Surrogate-model predictions

{"formula": "cubic KBr(100)/tetragonal BaHfN2(001) interface", "xc": "ML-r2SCAN+rVV10", "ideal work of separation (W_sep) [J m-2]": 0.34}
{"formula": "Fm-3m HoS(100) on Pnma Sb2S3(100)", "xc": "ML-r2SCAN+rVV10", "remark": "this method failed a lab check: work of separation", "ideal work of separation (W_sep) [J m-2]": 1}